According to ML-r2SCAN, Sc12CuMg3 (No. 123) has an rms Fermi velocity ⟨v_F²⟩^(1/2) of 1.9 ×10⁵ m/s.

According to ML-r2SCAN, ScMoPd6 (No. 57) has an rms Fermi velocity ⟨v_F²⟩^(1/2) of 3.3 ×10⁵ m/s.

According to ML-r2SCAN, ScNiB2 (No. 18) has an rms Fermi velocity ⟨v_F²⟩^(1/2) of 2.6 ×10⁵ m/s.

According to ML-r2SCAN, Ba2Au3Si (No. 69) has an rms Fermi velocity ⟨v_F²⟩^(1/2) of 4.3 ×10⁵ m/s.